Surrogate-model predictions

[estimated r2SCAN] SnO in P4/nmm, Pd migration by the interstitial mechanism, tetragonal, charge +1: activation energy for migration = 0.69 eV
[ML-estimated r2SCAN] Al2O3 in C2/m, C migration by the vacancy mechanism, θ-phase, on Al's site, paired with a vacancy of Al, charge -2: activation energy for migration = 3.26 eV
[surrogate HSE06] zinc-blende GaP, H at an interstitial site in the first coordination shell of the As-on-P substitution: binding energy (positive if they attract) (As_P(0) + H_i(-1) → As_P–H_i(-1)) = 0.24 eV
[ML-estimated r2SCAN] CaF2 in Fm-3m, Sn_int carrying total charge 0, fluorite-type: rate-limiting migration barrier = 0.82 eV
[ML-HSE06] wurtzite GaN, Cu_Ga-Na_i pair: binding energy for Cu_Ga(-1) + Na_i(+1) → Cu_Ga–Na_i(0) = 0.85 eV
[ML-r2SCAN] GeO2 in P3121, interstitial Co atom carrying total charge +1, α-quartz: migration energy = 0.31 eV
[ML-predicted HSE06] m-ZrO2, interstitial Cl as a nearest neighbour of a single C atom replacing O: energy released by the reaction C_O(+1) + Cl_i(0) → C_O–Cl_i(+1) = 1.85 eV
[ML-predicted HSE06] monoclinic Ga2O3, substitutional Ge on the Ga site next to Ga at an interstitial site (remark: shallow levels aren't counted): thermodynamic charge transition level (+2/0) from the valence band = 4 eV